# A fitted model's guesses for known or invented materials

We ran ML-r²SCAN on Hf3Cu2SnC3 (No. 42) and found that its spontaneous magnetization is 0.024 T. When Ag4Fe2Mo3O14 (R3m) is calculated with ML-r²SCAN+U, the spontaneous magnetization is 0.003 T. When VMoCoAgMnSi (No. 2) is calculated with ML-r²SCAN, the spontaneous magnetization is 0.008 T. We ran ML-HSE06 on calcium molybdenum oxide (No. 60) and found that its spontaneous magnetization is 0.000 T. When Cr7Sn8WF40 (No. 2) is calculated with ML-r²SCAN, the spontaneous magnetization is 0.180 T. When Au3Cr2LaTe6 (No. 12) is calculated with ML-r²SCAN+rVV10, the spontaneous magnetization is 0.184 T. We ran ML-r²SCAN on strontium chromite (No. 123) and found that its spontaneous magnetization is 0.000 T. When InRuO4 (No. 14) is calculated with ML-r²SCAN, the spontaneous magnetization is 0.001 T.